Within ML-r²SCAN+rVV10, amorphous Sn34Pb29In19Ga18 oxide (remark: a learned potential made the glass) is found to have a Young's modulus E of 72 GPa.
Within ML-r²SCAN+rVV10, a-Ti0.58Ba0.3Nb0.12Ox (remark: a learned potential made the glass) is found to have a Young's modulus E of 75 GPa.
Within ML-r2SCAN, Fe–Sc–Si metallic glass (88 at.% Fe, 7 at.% Sc and 5 at.% Si) (remark: a learned potential made the glass; the modulus is about 15% above a fully relaxed glass's) is found to have a Young's modulus E of 133 GPa.
a-W0.62Ca0.17Ti0.14B0.07Ox was studied in ML-r²SCAN+rVV10 (remark: a learned potential made the glass), where its Young's modulus E equals 42 GPa.
a-SiNH (atomic ratio Si:N:H = 48:22:30, 2.096 g/cm3) was studied in ML-r²SCAN+rVV10 (remark: a learned potential made the glass), where its Young's modulus E equals 85 GPa.
a-Ge–Sb–S (27 at.% Ge, 44 at.% Sb and 29 at.% S) was studied in ML-r²SCAN+rVV10 (remark: a learned potential made the glass), where its Young's modulus E equals 34 GPa.
Within ML-r²SCAN+rVV10, amorphous B63Mg32Al5 oxide (remark: a learned potential made the glass) is found to have a Young's modulus E of 69 GPa.
a-Si0.62Li0.28Mg0.1Ox was studied in ML-r²SCAN+rVV10 (remark: a learned potential made the glass), where its Young's modulus E equals 71 GPa.
a-La0.6Sc0.22Ta0.18Ox was studied in ML-r²SCAN+rVV10 (remark: a learned potential made the glass), where its Young's modulus E equals 93 GPa.
a-Si0.42Pb0.35Bi0.23Ox was studied in ML-r²SCAN+rVV10 (remark: a learned potential made the glass), where its Young's modulus E equals 43 GPa.
Within ML-r²SCAN+rVV10, amorphous Ta57Al33Hf10 oxide (remark: a learned potential made the glass) is found to have a Young's modulus E of 106 GPa.
Within ML-r²SCAN+rVV10, amorphous Al39Na31Ta30 oxide (remark: a learned potential made the glass) is found to have a Young's modulus E of 80 GPa.
Within ML-r²SCAN+rVV10, a-Fe–Te–S (6 at.% Fe, 76 at.% Te and 18 at.% S) (remark: a learned potential made the glass) is found to have a Young's modulus E of 20 GPa.
a-Ti0.7Si0.15Ba0.08Sr0.07Ox was studied in ML-r²SCAN+rVV10 (remark: a learned potential made the glass), where its Young's modulus E equals 94 GPa.
a-Si0.65Y0.26Mg0.09Ox was studied in ML-r²SCAN+rVV10 (remark: a learned potential made the glass), where its Young's modulus E equals 83 GPa.
amorphous Si–Ca–O–N (33.5 at.% Si, 8.4 at.% Ca, 23.8 at.% O and 34.3 at.% N) was studied in ML-r²SCAN+rVV10 (remark: a learned potential made the glass), where its Young's modulus E equals 144 GPa.
amorphous Al66Ta23B11 was studied in ML-r2SCAN (remark: a learned potential made the glass; the modulus is about 15% above a fully relaxed glass's), where its Young's modulus E equals 139 GPa.
Within ML-r²SCAN+rVV10, amorphous hafnium aluminum oxynitride (Hf0.6Al0.4O1.518N0.188) (remark: a learned potential made the glass) is found to have a Young's modulus E of 159 GPa.
a-Si0.63La0.31Zn0.06Ox was studied in ML-r²SCAN+rVV10 (remark: a learned potential made the glass), where its Young's modulus E equals 72 GPa.
Fe–Hf–B metallic glass (50 at.% Fe, 32 at.% Hf and 18 at.% B) was studied in ML-r2SCAN (remark: a learned potential made the glass; the modulus is about 15% above a fully relaxed glass's), where its Young's modulus E equals 133 GPa.
a-HfMgAlOx (Hf:Mg:Al = 88:8:4) was studied in ML-r²SCAN+rVV10 (remark: a learned potential made the glass), where its Young's modulus E equals 151 GPa.
Within ML-r²SCAN+rVV10, amorphous Ge6Te31Se63 (remark: a learned potential made the glass) is found to have a Young's modulus E of 15 GPa.
Within ML-r2SCAN, W–Zr–Al–Cu metallic glass (54 at.% W, 27 at.% Zr, 17 at.% Al and 2 at.% Cu) (remark: a learned potential made the glass; the modulus is about 15% above a fully relaxed glass's) is found to have a Young's modulus E of 144 GPa.
amorphous hafnium magnesium oxynitride (Hf0.81Mg0.19O0.886N0.616) was studied in ML-r²SCAN+rVV10 (remark: a learned potential made the glass), where its Young's modulus E equals 158 GPa.
Within ML-r²SCAN+rVV10, amorphous As42Zn9Se49 (remark: a learned potential made the glass) is found to have a Young's modulus E of 20 GPa.
a-Zn0.57Ge0.23Hf0.2Ox was studied in ML-r²SCAN+rVV10 (remark: a learned potential made the glass), where its Young's modulus E equals 97 GPa.
Within ML-r²SCAN+rVV10, amorphous Hf66As20W9Ti5 oxide (remark: a learned potential made the glass) is found to have a Young's modulus E of 103 GPa.
amorphous Te68Bi27Sb5 oxide was studied in ML-r²SCAN+rVV10 (remark: a learned potential made the glass), where its Young's modulus E equals 43 GPa.
Within ML-r²SCAN+rVV10, amorphous Si69Al31 oxynitride with 16% N (remark: a learned potential made the glass) is found to have a Young's modulus E of 107 GPa.
Within ML-r2SCAN, amorphous Mg51W49 (remark: a learned potential made the glass; the modulus is about 15% above a fully relaxed glass's) is found to have a Young's modulus E of 85 GPa.
amorphous In54Ta17Si16N13 oxide was studied in ML-r²SCAN+rVV10 (remark: a learned potential made the glass), where its Young's modulus E equals 94 GPa.
a-Nb–Si–N (31 at.% Nb, 23 at.% Si and 46 at.% N, 3.194 g/cm3) was studied in ML-r²SCAN+rVV10 (remark: a learned potential made the glass), where its Young's modulus E equals 300 GPa.